Estimates, from a fitted model

Columns: ML-estimated highest phonon frequency ω_max [cm^-1]; ML-estimated Debye temperature Θ_D [K]; ML-estimated total thermal conductivity [W/m·K]; ML-estimated Young's modulus [GPa]
MnTePb2O6 | 699 300 1.68 123
Ta4GaN3 | 617 380 14.2 332
CsAgSe5 | 256 130 0.434 20.7
AsSi3 | 509 420 16.7 111
Al2Ga9As11 | 365 340 12.0 109
I41/amd EuAsS4 | 454 220 2.10 40.1
CaSiP2 | 516 380 7.7 78
Sn0.99Sb0.01Se | 164 190 1.55 45.9
Tl3Ga13S21 | 424 260 1.10 53
SrCrS3 | 391 330 1.13 84
AlH6K2Rb | 1435 340 2.13 38.1
K0.9Rb0.1YO2 (R-3m, rhombohedral) | 496 450 5.1 135
Cs2KIn0.98Ce0.02F6 | 484 240 1.19 43.3
Rb2KInCl6 | 310 170 0.84 21.2
TiGe5Te4Se3 | 255 210 0.75 49.1
PKSb2 | 369 180 1.38 26.1
BaCu2 | 198 180 32.8 38.0
Sr2AgIO6 | 699 300 1.22 82
Rb0.5Cs1.5SnCl6 | 320 130 0.73 13.2
SbAg3Se3 | 216 120 0.258 18.4
EuBiIr | 168 170 3.96 88
Ge0.9Rh0.1 | 260 310 10.8 113
FeN2TeSe2Cl5 | 979 160 0.98 18.1
Lu2MoO6 | 878 370 3.05 155